## β-Ga1.75Al0.25O3/β-Al0.75In0.5Ga0.75O3 heterojunction grown on β-AlIn0.5Ga0.5O3(010)
an ML model of a dielectric-dependent hybrid+SOC results
remark: this method failed a lab check
E_c(β-Al0.75In0.5Ga0.75O3) - E_c(β-Al0.25Ga1.75O3): -0.21 eV

## β-Ga2O3/β-AlGa0.75In0.25O3 heterojunction grown on β-Al1.5Ga0.5O3(−201)
an ML model of a dielectric-dependent hybrid+SOC results
remark: this method failed a lab check
E_c(β-AlIn0.25Ga0.75O3) - E_c(β-Ga2O3): 0.61 eV

## SrTi0.5Hf0.5O3/Y0.5La0.5ScO3 heterojunction grown on SrTiO3(001)
an ML model of a dielectric-dependent hybrid+SOC results
remark: this method failed a lab check
E_c(La0.5Y0.5ScO3) - E_c(SrHf0.5Ti0.5O3): 1.83 eV

## β-Al0.75Ga1.25O3/β-Al0.25In0.5Ga1.25O3 on β-Ga2O3(001)
an ML model of a dielectric-dependent hybrid+SOC results
remark: this method failed a lab check
E_c(β-Al0.25In0.5Ga1.25O3) - E_c(β-Al0.75Ga1.25O3): -0.82 eV

## NaTaO3/La0.5Bi0.5Sc0.5In0.5O3 heterojunction grown on SrTiO3(001)
an ML model of a dielectric-dependent hybrid+SOC results
remark: this method failed a lab check
E_c(La0.5Bi0.5Sc0.5In0.5O3) - E_c(NaTaO3): 0.56 eV

## La0.5Y0.5Al0.25Sc0.75O3/YGa0.5In0.5O3 on SmGaO3(001)
an ML model of a dielectric-dependent hybrid+SOC results
remark: this method failed a lab check
E_c(YGa0.5In0.5O3) - E_c(La0.5Y0.5Al0.25Sc0.75O3): -1.05 eV

## PbHfO3/KNbO3 heterojunction grown on Sr0.5Pb0.5SnO3(001)
an ML model of a dielectric-dependent hybrid+SOC results
remark: this method failed a lab check
E_c(KNbO3) - E_c(PbHfO3): -1.19 eV

## BiScO3/Ca0.5Pb0.5Hf0.75Ti0.25O3 heterojunction grown on Ba0.5Pb0.5Zr0.5Sn0.5O3(001)
an ML model of a dielectric-dependent hybrid+SOC results
remark: this method failed a lab check
E_c(Ca0.5Pb0.5Hf0.75Ti0.25O3) - E_c(BiScO3): 0.19 eV

## KNbO3/Pb0.5Ba0.5HfO3 heterojunction grown on SrSnO3(001)
an ML model of a dielectric-dependent hybrid+SOC results
remark: this method failed a lab check
E_c(Ba0.5Pb0.5HfO3) - E_c(KNbO3): 1.67 eV

## Ag0.5K0.5NbO3/Na0.5K0.5NbO3 heterojunction grown on NaTaO3(001)
an ML model of a dielectric-dependent hybrid+SOC results
remark: this method failed a lab check
E_c(K0.5Na0.5NbO3) - E_c(K0.5Ag0.5NbO3): 0.04 eV

## LaGaO3/Sr0.5Pb0.5TiO3 on SrTiO3(001)
an ML model of a dielectric-dependent hybrid+SOC results
remark: this method failed a lab check
E_c(Sr0.5Pb0.5TiO3) - E_c(LaGaO3): -2.10 eV

## LaScO3/Ba0.5Sr0.5TiO3 on SrGeO3(001)
an ML model of a dielectric-dependent hybrid+SOC results
remark: this method failed a lab check
E_c(Ba0.5Sr0.5TiO3) - E_c(LaScO3): -2.70 eV

## LaGaO3/AgNbO3 on SrTiO3(001)
an ML model of a dielectric-dependent hybrid+SOC results
remark: this method failed a lab check
E_c(AgNbO3) - E_c(LaGaO3): -2.67 eV

## PbHf0.75Sn0.25O3/LaSc0.5Lu0.5O3 on LaAlO3(001)
an ML model of a dielectric-dependent hybrid+SOC results
remark: this method failed a lab check
E_c(LaSc0.5Lu0.5O3) - E_c(PbHf0.75Sn0.25O3): 2.76 eV

## β-AlGa0.5In0.5O3/β-Ga1.75In0.25O3 heterojunction grown on β-Al0.25In0.25Ga1.5O3(001)
an ML model of a dielectric-dependent hybrid+SOC results
remark: this method failed a lab check
E_c(β-In0.25Ga1.75O3) - E_c(β-AlIn0.5Ga0.5O3): -0.29 eV

## SrZrO3/PbHfO3 heterojunction grown on PbSnO3(001)
an ML model of a dielectric-dependent hybrid+SOC results
remark: this method failed a lab check
E_c(PbHfO3) - E_c(SrZrO3): -1.19 eV

## β-Ga1.75In0.25O3/β-Ga1.25Al0.75O3 heterojunction grown on β-Al0.75Ga1.25O3(−201)
an ML model of a dielectric-dependent hybrid+SOC results
remark: this method failed a lab check
E_c(β-Al0.75Ga1.25O3) - E_c(β-In0.25Ga1.75O3): 0.70 eV

## β-Al0.25In0.5Ga1.25O3/β-Ga1.25Al0.75O3 heterojunction grown on β-Al1.5Ga0.5O3(−201)
an ML model of a dielectric-dependent hybrid+SOC results
remark: this method failed a lab check
E_c(β-Al0.75Ga1.25O3) - E_c(β-Al0.25In0.5Ga1.25O3): 0.86 eV

## Ag0.5K0.5TaO3/AgTaO3 heterojunction grown on CaZrO3(001)
an ML model of a dielectric-dependent hybrid+SOC results
remark: this method failed a lab check
E_c(AgTaO3) - E_c(K0.5Ag0.5TaO3): 0.06 eV

## Ca0.5Pb0.5Hf0.5Ti0.5O3/SrSnO3 heterojunction grown on YInO3(001)
an ML model of a dielectric-dependent hybrid+SOC results
remark: this method failed a lab check
E_c(SrSnO3) - E_c(Ca0.5Pb0.5Hf0.5Ti0.5O3): -0.62 eV

## Pb0.5Sr0.5SnO3/PbTiO3 heterojunction grown on YSc0.25In0.75O3(001)
an ML model of a dielectric-dependent hybrid+SOC results
remark: this method failed a lab check
E_c(PbTiO3) - E_c(Sr0.5Pb0.5SnO3): -0.38 eV

## CaTiO3/PbSnO3 heterojunction grown on SrTiO3(001)
an ML model of a dielectric-dependent hybrid+SOC results
remark: this method failed a lab check
E_c(PbSnO3) - E_c(CaTiO3): -0.08 eV

## NaTaO3/LaY0.75Sc0.25O3 heterojunction grown on Ba0.5Pb0.5TiO3(001)
an ML model of a dielectric-dependent hybrid+SOC results
remark: this method failed a lab check
E_c(LaSc0.25Y0.75O3) - E_c(NaTaO3): 2.74 eV

## Y0.5La0.5ScO3/PbSnO3 heterojunction grown on SrTiO3(001)
an ML model of a dielectric-dependent hybrid+SOC results
remark: this method failed a lab check
E_c(PbSnO3) - E_c(La0.5Y0.5ScO3): -2.70 eV

## NaSb0.75Ta0.25O3/KNbO3 heterojunction grown on NaTa0.25Nb0.75O3(001)
an ML model of a dielectric-dependent hybrid+SOC results
remark: this method failed a lab check
E_c(KNbO3) - E_c(NaTa0.25Sb0.75O3): -0.88 eV

## LaScO3/PbSnO3 heterojunction grown on LaAl0.25Sc0.75O3(001)
an ML model of a dielectric-dependent hybrid+SOC results
remark: this method failed a lab check
E_c(PbSnO3) - E_c(LaScO3): -2.55 eV

## Ag0.5K0.5NbO3/LaLu0.5Al0.5O3 heterojunction grown on CaGeO3(001)
an ML model of a dielectric-dependent hybrid+SOC results
remark: this method failed a lab check
E_c(LaAl0.5Lu0.5O3) - E_c(K0.5Ag0.5NbO3): 3.73 eV

## β-Al0.25In0.25Ga1.5O3/β-AlGa0.75In0.25O3 heterojunction grown on β-In0.25Ga1.75O3(001)
an ML model of a dielectric-dependent hybrid+SOC results
remark: this method failed a lab check
E_c(β-AlIn0.25Ga0.75O3) - E_c(β-Al0.25In0.25Ga1.5O3): 0.49 eV

## PbSnO3/LaSc0.5Ga0.5O3 heterojunction grown on NaTa0.75Nb0.25O3(001)
an ML model of a dielectric-dependent hybrid+SOC results
remark: this method failed a lab check
E_c(LaGa0.5Sc0.5O3) - E_c(PbSnO3): 2.89 eV

## LaSc0.75Al0.25O3/Na0.5K0.5TaO3 heterojunction grown on Ba0.5Sr0.5TiO3(001)
an ML model of a dielectric-dependent hybrid+SOC results
remark: this method failed a lab check
E_c(K0.5Na0.5TaO3) - E_c(LaAl0.25Sc0.75O3): -2.56 eV

## β-AlGaO3/β-Ga1.25Al0.75O3 heterojunction grown on β-Al0.5Ga1.5O3(−201)
an ML model of a dielectric-dependent hybrid+SOC results
remark: this method failed a lab check
E_c(β-Al0.75Ga1.25O3) - E_c(β-AlGaO3): -0.26 eV

## PbTi0.75Zr0.25O3/LaLu0.25Sc0.75O3 heterojunction grown on PbHfO3(001)
an ML model of a dielectric-dependent hybrid+SOC results
remark: this method failed a lab check
E_c(LaSc0.75Lu0.25O3) - E_c(PbZr0.25Ti0.75O3): 2.94 eV